At the ML-HSE06 level, a-SiO₂-Ta₂O₅-La₂O₃-SrO (21.8 mol% Ta₂O₅, 15 mol% SrO and 14.3 mol% La₂O₃, balance SiO₂) (remark: a learned potential made the glass) shows a predicted gap with tail states of 5.24 eV.
According to ML-HSE06, a-Mg₀.₄₉Ge₀.₃₂La₀.₁₉O₀.₈₉N₀.₃₅ (remark: a learned potential made the glass) has a predicted gap with tail states of 3.64 eV.
At the ML-r2SCAN level, a-Ca₀.₄₄Ga₀.₃₁Al₀.₁₉Ti₀.₀₆O₀.₈N₀.₃₄ (remark: a learned potential made the glass) shows a predicted gap with tail states of 2.65 eV.
At the ML-HSE06 level, a-Te₆₇Se₁₄Ga₁₀Sb₉ (remark: a learned potential made the glass) shows a predicted bandgap without tail states of 1.24 eV.
At the ML-r²SCAN+D3 level, amorphous Ga14Si4Se82 (remark: a learned potential made the glass) shows a predicted bandgap without tail states of 1.38 eV.
According to ML-HSE06, a-Se₆₂Sb₃₀Ga₈ (remark: a learned potential made the glass) has a predicted bandgap without tail states of 1.82 eV.
According to ML-r2SCAN, amorphous Mo57Si43 oxide (remark: a learned potential made the glass) has a predicted gap with tail states of 3.11 eV.
According to ML-r2SCAN, amorphous Al46La28Mo14Sb12 oxide (remark: a learned potential made the glass) has a predicted gap with tail states of 3.25 eV.
According to ML-r²SCAN+D3, a-As₅₃S₄₂Ga₅ (remark: a learned potential made the glass) has a predicted bandgap without tail states of 1.62 eV.
According to ML-HSE06, a-Te₇₁Sb₁₆Se₁₃ (remark: a learned potential made the glass) has a predicted bandgap without tail states of 1.14 eV.
According to ML-r²SCAN+D3, a-Te₅₆Se₂₈As₁₆ (remark: a learned potential made the glass) has a predicted bandgap without tail states of 1.04 eV.
According to ML-HSE06, amorphous Ga13Si6Se36Te45 (remark: a learned potential made the glass) has a predicted bandgap without tail states of 1.48 eV.